Output of a DFT surrogate for real and hypothetical materials (not simulated directly).

Within ML-r2SCAN, amorphous SiO₂/HfO₂ with a mixed-oxide dipole layer (75% Zr, 25% Mo) (remark: a learned potential made the glass; this method failed a lab check; the HfO2 is largely crystalline) is found to have a gate threshold voltage shift of -0.14 V.
The (001) surface of tetragonal NiAg (P4/nmm) was studied in ML-r2SCAN, where its r2SCAN-calculated adsorption energy E_ads for CO equals -0.4 eV.
the PbHfO₃–Ba₀.₅Sr₀.₅ZrO₃ heterointerface, strained to KSbO₃ (001) was studied in an ML model of a dielectric-dependent hybrid + SOC (remark: this method failed a lab check), where its VBO (first layer relative to the second layer) equals 1.2 eV.
Within ML-r2SCAN, orthorhombic LaHfBiPt (F222) is found to have a direction-averaged coefficient of linear thermal expansion (CLTE) at 300 K of 10 ×10⁻⁶ K⁻¹.
Within ML-r2SCAN, Ni2ZnGe3 (C2/m) is found to have a bulk elastic modulus of 120 GPa.
Zn2Au2Br3Cl7 (Cm) was studied in ML-r2SCAN+rVV10, where its estimated band gap equals 1.3 eV.
triclinic BaCu(SO₄)₂ (P1̄) was studied in ML-HSE06, on the structure from r2SCAN, where its high-frequency dielectric constant (HSE06) equals 2.8.
Zr6PtIn (Pm-3) was studied in ML-r2SCAN, where its plasma frequency equals 3.2 eV.
The (110) surface of monoclinic Co₂RuGa₃ (C2/m) was studied in ML-r2SCAN, where its work function Φ equals 4.7 eV.
MnRe2B (Cmcm) was studied in ML-PBEsol, where its electrical resistivity at 300 K equals 73 μΩ cm.
Within ML-r2SCAN, MgNiGe3O8 (R-3m) is found to have a formation energy per atom of -1.9 eV atom⁻¹.
the Nb impurity in Mo at T = 900 K was studied in ML-r2SCAN, where its segregation free energy at grain boundaries (ΔF_seg) equals -0.1 eV.
The (100) surface of monoclinic RhPt₃Sb₈ (P2/m) was studied in ML-r2SCAN, where its work function Φ equals 4.8 eV.
Br on N's site in Mg8B5N10Br (Imma) (in the growth that favours it most) was studied in ML-r2SCAN with HSE06 band edges (remark: further charges may be stable), where its formation energy (E_F = E_g/2) equals 2.5 eV.
the Si₀.₈₁₂₅Ge₀.₁₈₇₅–Ge heterointerface, strained to Si₀.₇₅Ge₀.₂₅ (110) was studied in ML-HSE06 + SOC (remark: this method failed a lab check), where its VBO (first layer relative to the second layer) equals -0.9 eV.
The (-221) surface of Mg2As2O5 (P-1) (from the bulk band edges) was studied in ML-HSE06, where its valence band maximum below the vacuum level equals 6.6 eV.
Fe2NSn (Fm-3m) was studied in ML-r2SCAN, where its direction-averaged coefficient of linear thermal expansion (CLTE) at 300 K equals 16 ×10⁻⁶ K⁻¹.
Within ML-r2SCAN+U, orthorhombic Cs₃OsO₅ (Cmcm) (for T = 300 K) is found to have a lattice contribution to thermal conductivity in the isotopically pure limit of 0.8 W/mK.
tetragonal Ta₄NiSi (P4/mcc) was studied in ML-r2SCAN, where its plasma frequency equals 2.6 eV.
An isolated Sc solute atom in fcc platinum was studied in ML-r2SCAN, where its ΔH_sol (elemental solute reference) equals -4.4 eV.
Within ML-r2SCAN+U, tetragonal Tl₂V₃O₈ (P4bm) is found to have an average electron effective mass of 12 m0.
amorphous 86.7SnO₂–11.2HfO₂–2In₂O₃ (mol%) was studied in ML-r2SCAN+rVV10 (remark: a learned potential made the glass), where its formation energy E_f equals -1.9 eV atom⁻¹.
Within ML-r2SCAN, hexagonal AgCuSb (P6₃mc) is found to have a formation energy per atom of 0.1 eV atom⁻¹.
Within ML-HSEsol, orthorhombic LiGaTiSe₄ (I222) is found to have a formation energy per atom of -1.0 eV atom⁻¹.
Within ML-HSE06 on a learned potential's paths, Ta migration by the vacancy mechanism in TaRuAs (F-43m) (charge: 2, path: the easiest) is found to have an activation energy for migration of 2.5 eV.
the Pm3̄m CsBr(110)/Pmmn CrSBr(001) heterointerface was studied in ML-r2SCAN+rVV10 with HSE06 band edges, where its VBO (film relative to the substrate) equals 0.7 eV.
The (001) surface of Cs2Co3CuAs4 (C222) was studied in ML-r2SCAN, where its work function Φ equals 1.3 eV.
Within ML-r2SCAN, the (112) surface of tetragonal MnPu₃ (P4/mmm) is found to have a work function Φ of 3.1 eV.
The Al–Ca exchange defect in triclinic Ca₃MgAl₈Si₄O₂₄ (P1̄) (charge: 0) was studied in ML-r2SCAN, where its site-exchange energy for two neighboring atoms equals 3.6 eV.
Within ML-r2SCAN+rVV10, Ru2P2S (P21/c) is found to have an estimated band gap of 0.0 eV.
cubic InAl₃Sb₄ (P4̄3m) was studied in ML-r2SCAN+rVV10, where its direction-averaged coefficient of linear thermal expansion (CLTE) at 300 K equals 5 ×10⁻⁶ K⁻¹.
amorphous Hf84Y16 oxynitride with 50% N was studied in ML-r2SCAN+rVV10 (remark: a learned potential made the glass), where its tensile modulus equals 154 GPa.